HfN(100) contact to 1L-HfS2 | ML-r2SCAN+rVV10 with HSE06 band edges (remark: this method failed a lab check) | ΦBn: 0.22 eV